Machine-learning estimates, not calculations

Q: What does estimated HSE06 give for Ta on Hf's site next to interstitial K in baddeleyite-type HfO2?
A: The binding energy of the neutral pair is 0.94 eV.